Surrogate-model predictions

{"compound": "wurtzite beryllia", "space_group": "P63mc", "system": "C-on-Be substitution paired with a Si-on-Be substitution (C_Be–Si_Be)", "method": "ML-predicted HSE06", "remark": "shallow levels aren't counted", "(+2/0) transition level above the valence band [eV]": 5.7}